Rough figures, taken from calculations and perturbed at random.

Approximate PBE0 predicts the binding energy (positive if they attract) (Al_Mg(+1) + v_O(0) → Al_Mg–v_O(+1)) for the complex formed by an oxygen monovacancy and an aluminum-for-magnesium substitution (VO–AlMg) in periclase (magnesia) to be about -0.02 eV.
Checked the approximate hybrid DFT (HSE06) binding energy (positive if they attract) (Fermi level at the conduction band's bottom) for the complex formed by hydrogen at an interstitial site and a substitutional carbon dopant (H_i–C_Si) in silicon-I and got about 1.15 eV.
Approximate hybrid DFT (HSE06) puts the binding energy (positive if they attract) (N_Si(0) + N_i(0) → N_Si–N_i(0)) for the complex formed by nitrogen at an interstitial site and a substitutional nitrogen dopant (N_i–N_Si) in c-silicon at 2.3 eV.
For the binding energy (positive if they attract) (Fermi level at the valence band's top) for the complex formed by an oxygen self-interstitial and a gallium antisite on the zinc site (O_i–Ga_Zn) in IGZO (P2/m, chemically ordered alloy), the approximate hybrid DFT (HSE06) value is -1.01 eV.
Using approximate hybrid DFT (HSE06), we find that the binding energy (positive if they attract) (Fermi level at mid-gap) for P on Si's site next to P on Si's site in zinc-blende SiGe (F-43m, an ordered alloy) (remark: P_Si–P_Si(+2) can rearrange into a lower defect; P_Si–P_Si can rearrange into a lower defect; P_Si(+1) can rearrange into a lower defect) is about -0.63 eV.
The predicted binding energy (positive if they attract) (Fermi level at mid-gap) for the complex formed by a titanium monovacancy and a lanthanum-for-strontium substitution (VTi–LaSr) in tetragonal strontium titanium oxide (remark: sensitive to the host's soft mode; the perfect host can distort, which the reference lacks; La_Sr–v_Ti can rearrange into a lower defect; v_Ti can rearrange into a lower defect), using approximate hybrid DFT (HSE06), is about -0.04 eV.
For the complex formed by a zirconium-for-aluminum substitution and a gallium-for-aluminum substitution (ZrAl–GaAl) in α-aluminium oxide (R-3c), the binding energy (positive if they attract) (Ga_Al(0) + Zr_Al(+1) → Ga_Al–Zr_Al(+1)) expected from approximate hybrid DFT (HSE06) is 0.07 eV.
Applied to the complex formed by a zinc-for-gallium substitution and a beryllium-for-gallium substitution (ZnGa–BeGa) in monoclinic gallia, approximate DFT (r2SCAN) gives the binding energy (positive if they attract) (Be_Ga(0) + Zn_Ga(-1) → Be_Ga–Zn_Ga(-1)) as about 0.3 eV.
For In on Si's site next to interstitial F in diamond cubic Si (Fd-3m), approximate hybrid DFT (HSE06) gives the binding energy (positive if they attract) (Fermi level at mid-gap) as 0.51 eV.
In the case of the complex formed by an yttrium-for-hafnium substitution and an aluminum-for-hafnium substitution (YHf–AlHf) in ferroelectric orthorhombic hafnium dioxide, the binding energy (positive if they attract) (Al_Hf(0) + Y_Hf(0) → Al_Hf–Y_Hf(0)) from approximate hybrid DFT (HSE06) is 1.46 eV.
According to approximate hybrid DFT (HSE06), the binding energy (positive if they attract) (Sn_Ga(+1) + H_i(+1) → Sn_Ga–H_i(+2)) for the complex formed by hydrogen at an interstitial site and a tin-for-gallium substitution (H_i–Sn_Ga) in alpha-gallium(III) nitride equals -1.0 eV.
For a system consisting of the complex formed by an oxygen self-interstitial and a niobium-for-hafnium substitution (O_i–Nb_Hf) in monoclinic hafnium dioxide, the approximate DFT (r2SCAN) binding energy (positive if they attract) (Nb_Hf(0) + O_i(-2) → Nb_Hf–O_i(-2)) is about 0.44 eV.
For N on O's site next to Ti on Ga's site in beta-Ga2O3 (C2/m) (remark: N_O–Ti_Ga(+5) may not be converged; the host may rearrange around N_O–Ti_Ga(+5)), the binding energy (positive if they attract) (Fermi level at the host's own trapped hole's level) at the approximate hybrid DFT (HSE06) level of theory is -2.44 eV.
We report the approximate hybrid DFT (HSE06) binding energy (positive if they attract) (Si_Y(+2) + Si_Y(+2) → Si_Y–Si_Y(+4)) for Si on Y's site next to Si on Y's site in cubic Y2O3 (Ia-3) (remark: the host may rearrange around Si_Y–Si_Y(+4)) as 0.3 eV.
The entry for As on Te's site next to P on Te's site in zinc-blende CdTe (F-43m) records the approximate hybrid DFT (HSE06) binding energy (positive if they attract) (As_Te(-1) + P_Te(-1) → As_Te–P_Te(-2)) as 0.0 eV.
